Estimates, from a fitted model

Columns: ML-estimated band gap E_g [eV]; ML-estimated average atomic volume [Å³]; ML-estimated Knoop hardness [GPa]
Cd5Bi2As2O13, 3.0 14.31 3.7
AgRhTlSe2 (#36), 0.48 21.7 1.3
RbYb2Co2AgO7, 2.1 13.16 7.1
CsCrTe2, 0.8 32.3 1.7
Ca3CoSb2O9, 2.8 12.07 7.6
SnI0.95Br0.05Cl, 3.0 31.6 0.47
Ag7SbSe6, 0.77 22.9 0.8
K3Zr2Cu3S7, 1.6 21.3 2.2
Li10Ta2Cd2Ga2O15, 4.4 9.88 5.5
In1.95Al0.05O3, 3.4 12.78 9
Cu0.048Ag0.272Bi2Se3, 0.64 28.2 1.1
Zr0.91Ti0.09S2.92, 1.8 20.4 3.3
In0.9Ga0.1P0.559Sb0.441, 0.59 28.5 3.5
RbBr0.4F0.6, 7.7 29.1 0.22
CdBi0.97Fe0.03S2I, 1.7 26.6 1.0
Na0.12InCu0.55Ag0.28Te2, 0.9 30.6 1.5
Ba3SnP6Pd3O22, 2.3 14.21 5.8
Sr2B0.6C0.4BrN2, 3.6 21.0 2.8
CsCa0.98Tm0.02Cl0.12I2.88, 5.1 44.5 0.55
sodium orthotitanate, 4.2 13.98 3.1
ScTlP2Se6, 1.6 26.5 1.5
potassium gallium disulfide, 3.7 24.9 1.5
Zn0.8Ga0.2P0.01Se0.99, 2.5 23.0 2.1
Bi1.64Sb0.36S3, 1.2 25.1 1.1